Machine-learning estimates for materials that may not exist

| formula | symmetry | system | method | result |
|---|---|---|---|---|
| Be2SSe | Pna21 | - | ML-r2SCAN meta-GGA | mean lattice thermal conductivity with one isotope of each element at 300 K by the Boltzmann equation in r2SCAN 55 W/(m K) |
| CsGdO2 | R-3m | at 300 K | ML-r2SCAN+rVV10 | isotopically pure lattice thermal conductivity 6.2 W/(m K) |
| orthorhombic CrBi2SbS6 | No. 31 | temperature: 300 | ML-r2SCAN meta-GGA | mean lattice thermal conductivity with one isotope of each element at 300 K by the Boltzmann equation in r2SCAN 1.34 W/(m K) |
| Ba2CaAl2HgTe7 | R3 | - | ML-r2SCAN meta-GGA | mean lattice thermal conductivity with one isotope of each element at 300 K by the Boltzmann equation in r2SCAN 0.39 W/(m K) |
| Ba2Y3ScTe8 | C2/m | temperature: 300 | ML-r2SCAN+rVV10 | mean lattice thermal conductivity with one isotope of each element at 300 K by the Boltzmann equation in r2SCAN 1.58 W/(m K) |
| orthorhombic Co3V2MgSb3 | No. 44 | temperature: 300 | ML-r2SCAN+rVV10 | mean lattice thermal conductivity with one isotope of each element at 300 K by the Boltzmann equation in r2SCAN 12.4 W/(m K) |
| BaCu2SnSe4 | Ama2 | at 300 K | ML-r2SCAN meta-GGA | isotopically pure lattice thermal conductivity 1.30 W/(m K) |
| Tl2Ca4Te5 | P-3m1 | - | ML-r2SCAN meta-GGA | mean lattice thermal conductivity with one isotope of each element at 300 K by the Boltzmann equation in r2SCAN 1.26 W/(m K) |
| SrP8N14 | Cmcm | temperature: 300 | ML-r2SCAN meta-GGA | mean lattice thermal conductivity with one isotope of each element at 300 K by the Boltzmann equation in r2SCAN 13.8 W/(m K) |
| orthorhombic Ca2BaGeSb2O10 | No. 74 | at 300 K | ML-r2SCAN meta-GGA | isotopically pure lattice thermal conductivity 3.4 W/(m K) |
| tetragonal UZrMgO6 | No. 82 | at 300 K | ML-r2SCAN meta-GGA | isotopically pure lattice thermal conductivity 3.4 W/(m K) |
| orthorhombic HgAg2SiSe3S | No. 63 | at 300 K | ML-r2SCAN meta-GGA | isotopically pure lattice thermal conductivity 0.306 W/(m K) |
| triclinic Cu2In3Nb4ScCa6O24 | No. 2 | at 300 K | ML-r2SCAN meta-GGA | isotopically pure lattice thermal conductivity 2.70 W/(m K) |
| cubic Hf7Ti3O20 | No. 217 | at 300 K | ML-r2SCAN meta-GGA | isotopically pure lattice thermal conductivity 2.21 W/(m K) |
| rhombohedral Rb2GeTe4 | No. 146 | - | ML-r2SCAN+rVV10 | mean lattice thermal conductivity with one isotope of each element at 300 K by the Boltzmann equation in r2SCAN 0.264 W/(m K) |
| orthorhombic LaRhO3 (lanthanum rhodate) | No. 62 | at 300 K | ML-r2SCAN meta-GGA | isotopically pure lattice thermal conductivity 6.0 W/(m K) |